PtBi2/β-Ga2O3(100) metal-semiconductor junction | ML-r2SCAN | interfacial energy γ: 1.16 J m-2